crystal & space group & theory & remark & result \\
\hline
La5Te5S & P63mc & ML-r²SCAN+rVV10 & - & λ$_{dip}$ (reflectance) 677 nm \\
ThO$_{2}$(110) (Fm-3m) on top of K$_{2}$PdCl$_{6}$(110) (Fm-3m) & - & ML-r²SCAN+rVV10 with HSE06 band edges & - & conduction band offset (ThO$_{2}$ relative to K$_{2}$PdCl$_{6}$) 4.8 eV \\
Ag$_{3}$Ba$_{2}$Ga$_{2}$Ge$_{2}$Zn$_{3}$ & Cm & ML-r2SCAN & - & elastic stiffness constant C$_{33}$ 87 GPa \\
glassy silicon aluminum lithium boron oxide (Si$_{0.39}$Al$_{0.36}$Li$_{0.16}$B$_{0.09}$O$_{1.535}$) & - & ML-r²SCAN+rVV10 & a learned potential made the glass & average bond distance 1.73 Å \\
Rb$_{3}$Co(NO$_{3}$)Cl$_{4}$ & Pnma & ML-r²SCAN+U & - & electron density-of-states effective mass 17 m_e \\
Al$_{6}$CaO$_{10}$ & P2$_{1}$/c & ML-r2SCAN & - & polaronic binding energy of a conduction electron 172 meV \\
O$_{2}$SnSr & P2$_{1}$/c & ML-r2SCAN & - & predicted spin-orbit-corrected direct band-gap energy 2.0 eV \\
At$_{5}$Cs$_{3}$Cu$_{2}$ & R3m & ML-r²SCAN+rVV10 shifted to the HSE06 gap & - & birefringence in the long-wavelength limit 0.022 \\